Cs2Au2Sn (space group I-42d), (110) surface
functional: ML-r2SCAN
surface energy γ: 0.20 J/m2

VRh on amorphous Al2O3
functional: ML-r2SCAN
remark: a learned potential made the glass
work of separation W_sep without relaxation: 2.22 J/m2

C4H14Br2Pt2 (space group P21/c)
functional: ML-HSE06
predicted E_g: 3.79 eV

Ba2MgWO6(100) [Fm-3m] with a KCl(110) [Fm-3m] overlayer
functional: ML-r2SCAN+rVV10
remark: this method failed a lab check
interfacial work of separation: 0.69 J/m2

Al4SiO8 (space group C2/m), magnesium-on-aluminum substitution
functional: ML-r2SCAN with HSE06 band edges
remark: further charges may be stable
(0/-1) defect level above the top of the valence band: 1.62 eV

Y3Au3Bi4 (space group I-43d), Sc on Y's site
functional: ML-r2SCAN+rVV10 with HSE06 band edges
remark: further charges may be stable
(0/-1) defect level above the top of the valence band: 0.85 eV

RhBi contact on GaN(10-10)
functional: ML-r2SCAN with HSE06 band edges
remark: this method failed a lab check
electron injection barrier: 1.45 eV

N in the Co matrix (T = 400 K)
functional: ML-r2SCAN
ΔG_seg (bulk → GB): -0.70 eV

Ba3Sr2Ni2O7 (space group P-3m1)
functional: ML-r2SCAN+U
bulk modulus: 84 GPa

ordered BaMg0.5Hg0.5S2 (10-10) surface (space group P-6)
functional: ML-r2SCAN
surface energy γ: 0.45 J/m2

Cd0.125Zn0.875Se/Mg0.5Hg0.5S heterojunction on a (001) Zn0.875Cd0.125Se substrate
functional: ML-HSE06 + SOC
remark: this method failed a lab check
conduction band offset E_c(second layer) − E_c(first layer): -0.71 eV

amorphous Ag12Si66P8S14
functional: ML-r2SCAN+rVV10
remark: a learned potential made the glass
density ρ: 3.83 g/cc

Fe3GaSi2 (space group Pmmn)
functional: ML-r2SCAN
bulk modulus: 175 GPa

ZnCN2 (space group Pbca)
functional: ML-r2SCAN, quasi-harmonic to first order
direction-averaged linear expansion coefficient α_L(300 K) computed with the r2SCAN functional: 5.1 ×10⁻⁶ K⁻¹

amorphous 39.9In2O3·42SnO2·18.2ZrO2
functional: ML-r2SCAN+rVV10
remark: a learned potential made the glass
E: 116 GPa

tungsten disulfide (space group R3m), interstitial hydrogen atom
functional: ML-HSE06
remark: further charges may be stable
(+1/0) defect level above the top of the valence band: 1.13 eV